# Machine-learning estimates for possibly hypothetical materials (not calculations)

ML-r2SCAN gives the (110) surface of Ba2Ag2ThS5 (C2/m) (from the bulk band edges) an ionisation energy of 5.14 eV.
ML-r2SCAN gives one silver and one tellurium atom with their lattice sites swapped in Ag2AuTe5 (C2/m) (charge: 0) a formation energy of a pair of neighbouring anti-site defects of 0.77 eV.
ML-r2SCAN gives the (021) surface of Y9Ga2FeCu3Pd (Cmcm) a WF of 3.00 eV.
ML-BEEF-vdW, on RPBE's structures predicts that the (332) surface of HgY2Se4 (I-42d) has a CO adsorption energy (BEEF-vdW) of -0.49 eV.
ML-HSE06 predicts that the (010) surface of As2Si2O7 (Pnma) (from the bulk band edges) has an ionisation energy of 7.46 eV.
an ML model of a dielectric-dependent hybrid + spin-orbit coupling gives Sr0.5Pb0.5HfO3/SrHf0.25Ti0.75O3 on SrTiO3(001) (remark: this method failed a lab check) a ΔEc (second layer relative to the first layer) of -1.05 eV.
ML-DD-RSH-CAM predicts that interstitial Zr in NiZrO3 (Pnma) (remark: further charges may be stable) has a (0/+) CTL above the VBM of 4.70 eV.
ML-r2SCAN with HSE06 band edges gives Nb on Hf's site in Y2Hf2O5Se2 (I4/mmm) (remark: further charges may be stable) a (-/0) CTL above the VBM of 2.48 eV.
ML-r2SCAN+rVV10 gives amorphous Si65Al21Ca14 oxynitride with 34% N (remark: a learned potential made the glass) a dens. of 2.79 g cm⁻³.
ML-r2SCAN predicts that a Mo3Si electrode on a-Al2O3 (remark: a learned potential made the glass; this method failed a lab check) has an eWF of 4.03 eV.
ML-r2SCAN predicts that aluminogermanate sodalite Li4Al3Ge3O12Cl has a predicted energy gap of 5.05 eV.
ML-r2SCAN+rVV10 predicts that tetragonal ScPO4(110) deposited on rhombohedral ZnPtF6(01-12) (remark: this method failed a lab check) has a work of separation per unit area of 0.63 J/m^2.
ML-r2SCAN gives amorphous Ge23.8Al9.4Zr5.8O36.6N24.4 (remark: a learned potential made the glass) a total dielectric constant (electronic + ionic) of 12.1.
ML-HSE06 predicts that LiTi3Cl8 (P-3) has a predicted energy gap of 0.99 eV.
ML-r2SCAN predicts that La4FeSn2Ge3 (P3m1) has a shear modulus G of 34.7 GPa.
ML-RPBE gives the (0001) surface of NiPdSn2 (P-3m1) a ΔE_C (RPBE) of 3.53 eV.
ML-r2SCAN with HSE06 band edges gives H in an interstitial position (H_{i}) in Mg2TaN3 (C2/m) (remark: further charges may be stable) a (0/+) CTL above the VBM of 2.11 eV.
ML-r2SCAN+rVV10 with HSE06 band edges gives Os(0001)/CdF2(111) an electron barrier height of 0.74 eV.
ML-r2SCAN predicts that Sr2NiGa7 (P-4m2) has an E_f of -0.45 eV/atom.
ML-r2SCAN predicts that La2TiRh4Sb3 (P-4m2) has a plasma frequency ωp of 2.22 eV.
ML-r2SCAN+U+rVV10 predicts that the (0001) surface of CsNi2SiO3(PO4) (R-3) has an E_surf of 0.21 J/m^2.
an ML model of a learned potential gives amorphous Ge-Ta-Al-O (cation ratio Ge:Ta:Al = 64:30:6) a dens. of 4.38 g cm⁻³.
ML-r2SCAN+U predicts that MnW2O6 (P42/mnm) (remark: without LO-TO splitting) has a maximum zone-center phonon frequency (no LO-TO splitting) of 857 cm⁻¹.
ML-r2SCAN+U predicts that Ni2CdTi3(PO4)6 (P1) has a shear modulus G of 56 GPa.